Estimated by a model fitted to DFT

Within ML-HSE06, Ta replacing a Ti atom next to interstitial Cu in rutile TiO2 (remark: shallow levels aren't counted) is found to have a transition level above valence band (+4/+3) of 0.25 eV. Within ML-HSE06, the F_i-Na_i pair in alpha-Ge is found to have a neutral binding energy of 1.28 eV. Ti on Hf's site next to interstitial N in Hf0.5Zr0.5O2 in hafnia's polar orthorhombic form, with Hf and Zr in alternate (001) planes was studied in estimated HSE06, where its binding energy associated with Ti_Hf(0) + N_i(-1) → Ti_Hf–N_i(-1) equals 0.36 eV. Within surrogate HSE06, the first-neighbour pair formed by substitutional Be on the In site and Ca at a site normally held by In in bixbyite In2O3 is found to have a binding energy (positive if they attract) (Fermi level at the host's own trapped hole's level) of 1.06 eV. Within surrogate HSE06, a complex of a Cu_Si substitution and Y at a Si site in α-quartz SiO2 (P3221) (remark: shallow levels aren't counted) is found to have a transition level above valence band (-1/-2) of 3.26 eV. Within estimated HSE06, the Na-on-B substitution directly beside the Ga-on-B substitution in cubic BAs is found to have a complex binding energy with E_F at the conduction band's bottom of -0.06 eV. Within estimated HSE06, indium migration by the interstitial mechanism in Si3N4 (P63/m) (β-phase, charge +3) is found to have a rate-limiting migration barrier of 0.16 eV. Cr on the C site paired with a C vacancy in TiC (rock-salt) was studied in surrogate r2SCAN, where its migration barrier equals 4.59 eV.